ML-r2SCAN+rVV10 with HSE06 band edges gives the orthorhombic Ge2ON2(110)/tetragonal InGaAs2(100) [zincblende (110)] interface a band offset VBM(Ge2ON2) − VBM(InGaAs2) of -2.30 eV. ML-r2SCAN+rVV10 with HSE06 band edges gives Pbam Ca2SnO4(101) on P42/m PdS(001) a band offset VBM(Ca2SnO4) − VBM(PdS) of -1.65 eV.